Estimated by a model fitted to DFT

| Formula | Theory | Remark | Work of interfacial separation [J m-2] |
|---|---|---|---|
| cubic NbO (110)/orthorhombic CaB₂O₄ (001) | surrogate r2SCAN+rVV10 | this method failed a lab check: work of separation | 1.19 |
| tetragonal AgLaOS (102)/tetragonal CdSnAs₂ (100) | surrogate r2SCAN+rVV10 | - | 0.59 |
| cubic Mo₃Ge (110)/cubic CdS (110) | surrogate r2SCAN+rVV10 | this method failed a lab check: work of separation | 2.33 |
| R-3m Sr2NI(0001) on I41/amd CaCrO4(100) | surrogate r2SCAN+rVV10 | - | 0.21 |